# Machine-learning estimates (not calculations)

crystal, space group, system, theory, result
Y₂Au deposited on AlGaN₂(0001), -, -, ML-r2SCAN, specific interfacial energy -0.1 J/m^2
Ba4Zn3In3Ag6Au3, Cmcm, -, ML-r2SCAN, estimated E_gap 0.0 eV
orthorhombic SrSnSe₃, "Pnma, #62", "(112) face, from the bulk band edges", ML-r2SCAN+rVV10, ionization potential (IP) 5.4 eV
triclinic Ba₂TiZnPdSe₆, "P1̄, #2", -, ML-HSE06, high-frequency relative permittivity 7.0